# Neural-network predictions for real and hypothetical materials

ML-r²SCAN+rVV10 run on N-terminated tantalum nitride (10−12) (tungsten carbide type) covered by palladium (001) (remark: this method failed a lab check) finished: reversible work per unit area to separate the interface into two free surfaces = 2.46 J/m²
ML-r²SCAN+rVV10 run on paratellurite-structured tellurium dioxide (101) covered by potassium (110) (remark: this method failed a lab check) finished: reversible work per unit area to separate the interface into two free surfaces = 1.18 J/m²
ML-r²SCAN+rVV10 run on Cd(0001) on PdCoO2(01−11) (delafossite structure) (remark: this method failed a lab check) finished: reversible work per unit area to separate the interface into two free surfaces = 1.65 J/m²
ML-r²SCAN+rVV10 run on Ti-terminated 211 MAX-structured titanium tin carbide (0001) covered by gold (001) (remark: this method failed a lab check) finished: reversible work per unit area to separate the interface into two free surfaces = 4.49 J/m²
ML-r²SCAN+rVV10 run on rhenium diboride-structured rhenium diboride (10−10) covered by vanadium (110) (remark: this method failed a lab check) finished: reversible work per unit area to separate the interface into two free surfaces = 6.00 J/m²
ML-r²SCAN+rVV10 run on W-terminated CuAl2-structured ditungsten boride (001) covered by antimony (0001) (remark: this method failed a lab check) finished: reversible work per unit area to separate the interface into two free surfaces = 2.12 J/m²
ML-r²SCAN+rVV10 run on Ru(0001) on HfSiO4(100) (zircon structure) (remark: this method failed a lab check) finished: reversible work per unit area to separate the interface into two free surfaces = 1.19 J/m²
ML-r²SCAN+rVV10 run on rock salt-structured calcium oxide (110) covered by copper (111) (remark: this method failed a lab check) finished: reversible work per unit area to separate the interface into two free surfaces = 1.43 J/m²